Surrogate-model predictions for possibly hypothetical materials:

compound	space group	method	result
rhombohedral Zr2Mn3Be14	R-3m, no. 166	ML-r²SCAN	TD 808 K
monoclinic AgCoS2	C2, no. 5	ML-r2SCAN+rVV10	vibrational contribution to the free energy at 1000 K -357 meV per atom